Predictions of a model fitted to DFT:

Formula	Symmetry	Functional	Average electron effective mass [mₑ]
Ba2V2O4(SO3)3	P42/mnm	ML-DFT-r2SCAN	19
Ti2FeNiAs2	R3m	ML-DFT-r2SCAN	2.2
Nb2ZrO6	C2/m	ML-r2SCAN+U	1.4
Ba5Al3SnClO11	Ima2	ML-DFT-r2SCAN	0.5
Ba2AmSbO6	P21/m	ML-r2SCAN, without spin-orbit coupling, over all directions	4
Mg7GaCu14SbP28	P2	ML-DFT-r2SCAN	0.5
MgPtMoO6	P6322	ML-r2SCAN, without spin-orbit coupling, over all directions	1.9
KBOF2	P21/c	ML-DFT-r2SCAN	0.6
K5RbSe6	C2/m	ML-DFT-r2SCAN	0.5
TlSn(SO4)2	R-3	ML-DFT-r2SCAN	6
Rb2TlCrBr6	Fm-3m	ML-r2SCAN+U+rVV10	1.9
Mg(AsF6)2	P-4m2	ML-r2SCAN+rVV10	0.8